ML-r2SCAN with HSE06's shift gives amorphous Ti64Zr20Hf16 oxide (remark: a learned potential made the glass; this method failed a lab check) an estimated Tauc gap of 4.14 eV.
ML-r²SCAN gives Te in Cu at 550 K a free energy of segregation to grain boundaries of -0.95 eV.